| crystal | theory | remark | hole barrier from the first layer into the second [eV] |
|---|---|---|---|
| β-In0.75Ga1.25O3/β-Al0.5In0.25Ga1.25O3 on β-Al0.5In0.5GaO3(−201) | an ML model of a dielectric-dependent hybrid with spin–orbit coupling | this method failed a lab check | 0.24 |